Estimates, from a fitted model

Columns: ML-estimated band-gap energy [electron volts]; ML-estimated volume per atom [Å^3]; ML-estimated characteristic Debye temperature [K]
Cs3YbTe3O12: 3.16, 17.71, 271
LiSb0.95As0.05O3: 4.25, 10.69, 536
InAsSe3 (Pnma): 1.41, 25.2, 185
Sr2H3Br: 3.11, 18.10, 309
Rb2ZrSe3: 1.77, 33.5, 160
Na2MgCl3.94Pd0.06: 5.57, 23.0, 297
FeO0.03S0.97: 0.86, 15.52, 304
K2SnP2S6: 2.62, 25.9, 199
Zr2S0.8O0.2N2: 2.92, 14.00, 503
Li3PSe4: 2.52, 22.6, 209
Gd2ScFeO6 (Pnma, No. 62): 2.51, 12.09, 474
K2Zn3Te4: 2.52, 31.1, 169
RbTbEuCuSe4: 1.09, 26.7, 197
LiSc(IO3)4: 4.43, 14.51, 267
K2Au0.95Ag0.05AsS4 (P21/m, No. 11): 2.01, 26.9, 179
In0.41Ga1.59HgSe4: 1.87, 25.8, 197
CsZnCl3: 6.40, 30.5, 152
NaCa0.98Yb0.02Br2.2I0.8: 5.55, 32.6, 168
Sn0.7Ge0.3Se: 0.92, 25.7, 194
SrBaNa0.3O2.92: 3.78, 17.23, 319
SrHgGeS4: 3.01, 24.6, 221
BaInGaSe4: 2.73, 29.9, 193
K6Sc3Pr3Sb2Se15: 1.54, 28.5, 211
Cs2WO4: 5.42, 23.1, 155
Li2Cr2SO10: 2.19, 13.37, 342
Ca0.02Ba0.98SO4: 7.98, 14.37, 307
Sc0.88In0.12N: 1.62, 11.44, 760
MnIn1.8Cr0.2BaS5: 1.82, 23.9, 234
Pb1.06Sn1.94O4: 2.39, 16.56, 254
SbIO: 2.27, 25.4, 157
Li2SnS1.8Se1.2: 2.55, 23.0, 251
Tl2Zn3In6Te3S12: 2.14, 26.3, 212